Surrogate-model predictions

alpha-Al$_{2}$O$_{3}$ (R$\bar{3}$c), manganese in an interstitial position adjacent to titanium substituting for aluminum (Mn$_{i}$–Ti$_{Al}$) by ML-estimated DFT-HSE06 → association energy (Ti$_{Al}^{•}$ + Mn$_{i}^{••••}$ -> (Ti$_{Al}$–Mn$_{i}$)$^{•••••}$, > 0 is attractive) -1.63 eV
ferroelectric orthorhombic HfO$_{2}$, lithium in an interstitial position adjacent to silicon substituting for hafnium (Li$_{i}$–Si$_{Hf}$) by estimated DFT-HSE06 → association energy (Si$_{Hf}$′′ + Li$_{i}^{•}$ -> (Si$_{Hf}$–Li$_{i}$)′, > 0 is attractive) 1.28 eV
4H-SiC (P63mc), C on Si's site next to interstitial Cu by ML-predicted DFT-HSE06 → association energy (C$_{Si}^{×}$ + Cu$_{i}$′ -> (C$_{Si}$–Cu$_{i}$)′, > 0 is attractive) 1.47 eV